According to ML-DFT (r2SCAN), Al4Fe6Cu4Ni5Pd3 (space group C2/m) has a plasma frequency of 4.8 eV.
At the ML-DFT (r2SCAN) level, YPtPd3 (space group Pnma) shows a plasma frequency of 3.5 eV.
According to ML-r2SCAN, from the Fermi surface, Li18Cr9In3Cu2Pd6 (space group P21/m) has a mean plasma frequency of 2.5 eV.
At the ML-DFT (r2SCAN) level, Tb3NiGe2 (space group Pnma) shows a plasma frequency of 1.6 eV.